Learned estimates of DFT results for known or invented materials (not simulated directly).

ML-r2SCAN+rVV10 with HSE06 band edges run on P-6m2 InSe(0001) on R-3 CaSnO3(01-12) finished: valence offset (film less substrate) = 1.37 eV
ML-r2SCAN+rVV10 with HSE06 band edges run on KPrO2(0001) [R-3m]/ZrS3(001) [P21/m] heterojunction (remark: 4f levels left out) finished: valence offset (film less substrate) = 1.06 eV
ML-r2SCAN+rVV10 with HSE06 band edges run on I4/mmm Ca4As2O(001) on Fm-3m BaF2(111) finished: valence offset (film less substrate) = 6.03 eV
ML-r2SCAN+rVV10 with HSE06 band edges run on Fm-3m Mg2Si(110) on F-43m BN(100) finished: valence offset (film less substrate) = 2.29 eV
ML-r2SCAN+rVV10 with HSE06 band edges run on Lu2O3(110) [Ia-3]/Ca3BiN(110) [Pm-3m] heterojunction finished: valence offset (film less substrate) = -4.51 eV
ML-r2SCAN+rVV10 with HSE06 band edges run on NaI(110) [Fm-3m]/LaBO3(100) [Pnma] heterojunction finished: valence offset (film less substrate) = 1.32 eV
ML-r2SCAN+rVV10 with HSE06 band edges run on Mg2NF(001) [I41/amd]/SrF2(110) [Fm-3m] heterojunction finished: valence offset (film less substrate) = 4.96 eV
ML-r2SCAN+rVV10 with HSE06 band edges run on PdF4(110) [Fdd2]/ScAlO3(100) [Pnma] heterojunction finished: valence offset (film less substrate) = -0.45 eV